# Output of a DFT surrogate for known or invented materials (not calculations)

With ML-r²SCAN, we obtain for YScIn2Fe11Mo [Imm2] a predicted VBM–CBM gap of 0.00 eV.

With ML-r²SCAN, we obtain for HfSnSi2O7 [C2] a high-frequency relative permittivity of 3.93.